Machine-learning estimates, not calculations

surrogate r2SCAN+rVV10 run on Pm-3m HfIr3(100) on P63/mmc Co(0001) finished: ideal work of separation (W_sep) = 4.76 J/m^2
surrogate r2SCAN+rVV10 run on Cmcm Ta3N5(110) on Pmc21 AlGaN2(100) [wurtzite (11-20)] finished: ideal work of separation (W_sep) = 2.01 J/m^2
surrogate r2SCAN+rVV10 run on MnTe(0001) [P6_3/mmc]/MoS2(0001) [P6_3/mmc] interface finished: ideal work of separation (W_sep) = 0.21 J/m^2
surrogate r2SCAN+rVV10 run on Hf(0001) [P6_3/mmc]/YNi2(110) [Fd-3m] interface finished: ideal work of separation (W_sep) = 4.03 J/m^2
surrogate r2SCAN+rVV10 run on Hf2Ge(112) [I4/mcm]/BaTe3(101) [P-42_1m] interface (remark: this method failed a lab check: work of separation) finished: ideal work of separation (W_sep) = 2.17 J/m^2
surrogate r2SCAN+rVV10 run on I-42d ZnGeP2(100) on Pmc21 AlGaN2(100) [wurtzite (11-20)] finished: ideal work of separation (W_sep) = 1.68 J/m^2
surrogate r2SCAN+rVV10 run on Li3Sb(110) [Fm-3m]/Ca2PI(10-14) [R-3m] interface finished: ideal work of separation (W_sep) = 0.75 J/m^2
surrogate r2SCAN+rVV10 run on SrNbO3(010) [Pnma]/LiCoO2(10-14) [R-3m] interface (remark: this method failed a lab check: work of separation) finished: ideal work of separation (W_sep) = 2.56 J/m^2
surrogate r2SCAN+rVV10 run on Zr(0001) on a Ti-ended 211 MAX-structured Ti2SC(0001) substrate (remark: this method has passed no lab check, and failed one on pairs that react) finished: separation work = 3.77 J/m^2
surrogate r2SCAN+rVV10 run on R-3m LiPb(01-12) on P6/mmm TaB2(10-11) finished: ideal work of separation (W_sep) = 1.48 J/m^2
surrogate r2SCAN+rVV10 run on NiAl(110) [Pm-3m]/Co2FeAl(111) [Fm-3m] interface finished: ideal work of separation (W_sep) = 3.38 J/m^2
surrogate r2SCAN+rVV10 run on Sc(0001) on HfN(110) (rock salt structure) (remark: this method has passed no lab check, and failed one on pairs that react) finished: separation work = 3.88 J/m^2
surrogate r2SCAN+rVV10 run on ZrMo2(111) [Fd-3m]/SnS(100) [Pnma] interface (remark: this method failed a lab check: work of separation) finished: ideal work of separation (W_sep) = 2.46 J/m^2
surrogate r2SCAN+rVV10 run on F-43m InAs(110) on I-42d CuInTe2(001) finished: ideal work of separation (W_sep) = 0.81 J/m^2
surrogate r2SCAN+rVV10 run on YSi2(11-20) [P6/mmm]/PtGe(011) [Pnma] interface finished: ideal work of separation (W_sep) = 1.67 J/m^2
surrogate r2SCAN+rVV10 run on Ni(111) on a trigonal boria-structured B2O3(01−11) substrate (remark: this method failed a lab check: a work of adhesion's change between two substrates) finished: separation work = 0.64 J/m^2
surrogate r2SCAN+rVV10 run on Pd4S(100) [P-42_1c]/AlN(11-20) [P6_3mc] interface (remark: this method failed a lab check: work of separation) finished: ideal work of separation (W_sep) = 2.63 J/m^2
surrogate r2SCAN+rVV10 run on Mo2N(100) [I4_1/amd]/Ti3AlN(100) [Pm-3m] interface finished: ideal work of separation (W_sep) = 4.73 J/m^2
surrogate r2SCAN+rVV10 run on P6/mmm YB2(11-20) on R-3m LiPb(10-11) finished: ideal work of separation (W_sep) = 1.54 J/m^2
surrogate r2SCAN+rVV10 run on Ac2O3(0001) [P-3m1]/La2O2S(0001) [P-3m1] interface finished: ideal work of separation (W_sep) = 2.02 J/m^2
surrogate r2SCAN+rVV10 run on MoP2(111) [Cmc2_1]/Nd(0001) [P6_3/mmc] interface finished: ideal work of separation (W_sep) = 2.92 J/m^2
surrogate r2SCAN+rVV10 run on PdS(101) [P4_2/m]/Mg2Ge(110) [Fm-3m] interface finished: ideal work of separation (W_sep) = 1.68 J/m^2
surrogate r2SCAN+rVV10 run on Y(0001) on a B-ended aluminium diboride-structured HfB2(0001) substrate (remark: this method has passed no lab check, and failed one on pairs that react) finished: separation work = 5.27 J/m^2
surrogate r2SCAN+rVV10 run on Imm2 Cu2GeTe3(010) on Fm-3m CaO(100) (remark: this method failed a lab check: work of separation) finished: ideal work of separation (W_sep) = 0.38 J/m^2